Surrogate-model predictions

Cmc21 Si2N2O(110) on Fmmm Cs2P3(001) / ML-estimated r²SCAN+rVV10 / separation work 0.7 J/m^2
rhombohedral Ba3Nb2O8(0001) on orthorhombic LaInO3(110) / ML-estimated r²SCAN+rVV10 / separation work 1.3 J/m^2
I41/amd Mo2N(001) on P42/mnm MgF2(100) / ML-estimated r²SCAN+rVV10 (remark: this method failed a lab check: work of separation) / separation work 0.9 J/m^2
hexagonal PdTe(0001) on PuBr3-type DyCl3(001) / ML-estimated r²SCAN+rVV10 (remark: this method failed a lab check: work of separation) / separation work 0.4 J/m^2
P6/mmm TaB2(0001) on P63mc Ru7B3(11-20) / ML-estimated r²SCAN+rVV10 / separation work 5.7 J/m^2
cubic FeRh(111) on bcc Na(110) / ML-estimated r²SCAN+rVV10 / separation work 1.7 J/m^2
CaCu5-type ThIr5(10-10) on tetragonal Bi2O2Se(112) / ML-estimated r²SCAN+rVV10 (remark: this method failed a lab check: work of separation) / separation work 2.5 J/m^2
P42/mnm MgSb2O6(100) on P4/nmm SrHBr(001) / ML-estimated r²SCAN+rVV10 / separation work 0.3 J/m^2
rhombohedral NaTmS2(10-14) on cubic PbTiO3(110) / ML-estimated r²SCAN+rVV10 / separation work 1 J/m^2
I41/amd Mo2N(101) on Fm-3m Co2MnGa(100) / ML-estimated r²SCAN+rVV10 / separation work 5.1 J/m^2
rutile IrO2(100) on MoSi2-type TaNi2(112) / ML-estimated r²SCAN+rVV10 / separation work 4.9 J/m^2
P4/mmm MnPt(001) on P4/mmm BaNb4O6(001) / ML-estimated r²SCAN+rVV10 / separation work 2.5 J/m^2
cubic Mo3Si(110) on B2 PrMg(110) / ML-estimated r²SCAN+rVV10 / separation work 3.1 J/m^2
Cu(111) on HfSi2(101) / ML-estimated r²SCAN+rVV10 (remark: this method has passed no lab check, and failed one on pairs that react) / ideal work of separation (W_sep) 3 J/m^2
Ir(111) on MoB(112) / ML-estimated r²SCAN+rVV10 (remark: this method has passed no lab check, and failed one on pairs that react) / ideal work of separation (W_sep) 5 J/m^2
P63/mmc Zr2InN(0001) on I4/mcm CuAl2(211) / ML-estimated r²SCAN+rVV10 / separation work 3.7 J/m^2
rhombohedral MgAl2Se4(0001) on tetragonal Ga2Te5(100) / ML-estimated r²SCAN+rVV10 / separation work 0.2 J/m^2
K(110) on Ti-ended Ti5Si3(0001) (Mn5Si3 structure) / ML-estimated r²SCAN+rVV10 (remark: this method has passed no lab check, and failed one on pairs that react) / ideal work of separation (W_sep) 0.8 J/m^2
I4/mmm In(001) on Pnma GeSe(100) / ML-estimated r²SCAN+rVV10 (remark: this method failed a lab check: work of separation) / separation work 0.5 J/m^2
hexagonal Co(10-10) on orthorhombic Pt3Ge2(001) / ML-estimated r²SCAN+rVV10 / separation work 2.8 J/m^2
Ir(001) on Mo2B(101) / ML-estimated r²SCAN+rVV10 (remark: this method has passed no lab check, and failed one on pairs that react) / ideal work of separation (W_sep) 6 J/m^2
hexagonal Zr5Al3C(10-11) on rhombohedral RbDyS2(10-14) / ML-estimated r²SCAN+rVV10 (remark: this method failed a lab check: work of separation) / separation work 1.6 J/m^2
Pm-3m BaMoO3(111) on Im-3m Na(100) / ML-estimated r²SCAN+rVV10 / separation work 0.9 J/m^2
cubic CoGa(110) on cubic TiIr3(110) / ML-estimated r²SCAN+rVV10 / separation work 4.7 J/m^2